According to ML-r²SCAN, Ba6Ga2N6HI (space group Pm) has a lattice vibrational free energy at 100 K of 47.8 meV atom⁻¹. According to ML-r²SCAN, CaCuSeF (space group P4/nmm) has a lattice vibrational free energy at 100 K of 27.7 meV atom⁻¹. According to ML-r²SCAN, NiAl8W7O32 (space group C2) has a lattice vibrational free energy at 100 K of 80.7 meV atom⁻¹. At the ML-r2SCAN+rVV10 level, ordered KTe0.5S1.5 (space group Pnma) shows a lattice vibrational free energy at 100 K of 22.1 meV atom⁻¹. According to ML-r²SCAN, Ta2NiZnO6 (space group P21/c) has a lattice vibrational free energy at 100 K of 61.8 meV atom⁻¹. According to ML-r²SCAN, Si7Ge2AsO (space group F-43m) has a lattice vibrational free energy at 100 K of 53.2 meV atom⁻¹. According to ML-r²SCAN, Sc12Sb4PdAu3 (space group C2/m) has a lattice vibrational free energy at 100 K of 22.0 meV atom⁻¹. According to ML-r²SCAN, GaPt3 (space group P63/mmc) has a lattice vibrational free energy at 100 K of 16.0 meV atom⁻¹. According to ML-r²SCAN, ZnTa2O6 (space group P-1) has a lattice vibrational free energy at 100 K of 66.3 meV atom⁻¹. At the ML-r2SCAN+U level, KRaUO4 (space group I4mm) shows a lattice vibrational free energy at 100 K of 38.5 meV atom⁻¹. According to ML-r²SCAN, Cs2Zn2Be2Si3O11 (space group Imma) has a lattice vibrational free energy at 100 K of 82.1 meV atom⁻¹. According to ML-r2SCAN+rVV10, RbPrSe2 (space group R-3m) has a lattice vibrational free energy at 100 K of 12.5 meV atom⁻¹. According to ML-r2SCAN+U, BaFeAsO6 (space group Pnma) has a lattice vibrational free energy at 100 K of 67.5 meV atom⁻¹. According to ML-r²SCAN, CsAlTaSi2N5 (space group Cmc21) has a lattice vibrational free energy at 100 K of 85.1 meV atom⁻¹. At the ML-r²SCAN level, BaCu2As2 (space group I4/mmm) shows a lattice vibrational free energy at 100 K of 15.1 meV atom⁻¹. At the ML-r2SCAN+rVV10 level, BaTm2S4 (space group Pnma) shows a lattice vibrational free energy at 100 K of 28.3 meV atom⁻¹. At the ML-r²SCAN level, Na2Mg3Al8S16 (space group P-1) shows a lattice vibrational free energy at 100 K of 45.2 meV atom⁻¹. At the ML-r²SCAN level, Ca5Ta4O15 (space group P-3c1) shows a lattice vibrational free energy at 100 K of 62.7 meV atom⁻¹. At the ML-r²SCAN level, K2Hf3OF12 (space group R-3m) shows a lattice vibrational free energy at 100 K of 49.8 meV atom⁻¹. At the ML-r2SCAN+rVV10 level, MgMoO4 (space group C2/c) shows a lattice vibrational free energy at 100 K of 74.5 meV atom⁻¹. According to ML-r²SCAN, Ag3Rh3SnS8 (space group R-3m) has a lattice vibrational free energy at 100 K of 34.4 meV atom⁻¹. According to ML-r²SCAN, CoPdSi4 (space group P3m1) has a lattice vibrational free energy at 100 K of 47.8 meV atom⁻¹. At the ML-r²SCAN level, PrScO3 (space group Pnma) shows a lattice vibrational free energy at 100 K of 58.5 meV atom⁻¹. According to ML-r²SCAN, Li2Cu2O3 (space group Ama2) has a lattice vibrational free energy at 100 K of 66.7 meV atom⁻¹.